Surrogate-model predictions

film of CoGe2(111) on Pt2Si(112)
functional: estimated r2SCAN+rVV10
interface separation energy: 2.5 J/m2

film of Pd4S(110) on AuSn(10-10)
functional: estimated r2SCAN+rVV10
interface separation energy: 2.7 J/m2

film of HoAs(100) on ScPt(111)
functional: estimated r2SCAN+rVV10
interface separation energy: 1.9 J/m2

film of Ag3Sn(100) on AgScSe2(10-10)
functional: estimated r2SCAN+rVV10
remark: this method failed a lab check: work of separation
interface separation energy: 0.9 J/m2

film of Sr2Ta2O7(010) on Co3O4(100)
functional: estimated r2SCAN+rVV10
interface separation energy: 1.4 J/m2

film of BaAu2P4(001) on AgGaS2(110)
functional: estimated r2SCAN+rVV10
interface separation energy: 0.9 J/m2

R-3c Al6Ge5(10-11) on Pnma SrY2O4(100)
functional: estimated r2SCAN+rVV10
interface separation energy: 1.4 J/m2

film of LaPt2(110) on SiS2(010)
functional: estimated r2SCAN+rVV10
remark: this method failed a lab check: work of separation
interface separation energy: 0.8 J/m2

film of Fe(100) on KF(100)
functional: estimated r2SCAN+rVV10
remark: this method failed a lab check: work of separation
interface separation energy: 0.1 J/m2

film of TaN(10-10) (P-62m) on Ru(0001)
functional: estimated r2SCAN+rVV10
interface separation energy: 4.2 J/m2

film of SrGa4O7(001) on Ba2PCl(10-14)
functional: estimated r2SCAN+rVV10
interface separation energy: 1 J/m2

film of PdGe(011) on WC(10-10)
functional: estimated r2SCAN+rVV10
interface separation energy: 2.1 J/m2

film of SrGeTeO6(0001) on rhombohedral Ga2O3(0001)
functional: estimated r2SCAN+rVV10
interface separation energy: 1.1 J/m2

film of α-W(110) on NaF(100)
functional: estimated r2SCAN+rVV10
remark: this method failed a lab check: work of separation
interface separation energy: 0.3 J/m2

film of Mg(0001) on ThTe(111)
functional: estimated r2SCAN+rVV10
interface separation energy: 1.5 J/m2

film of YPd3(110) on TaC(100)
functional: estimated r2SCAN+rVV10
interface separation energy: 2.5 J/m2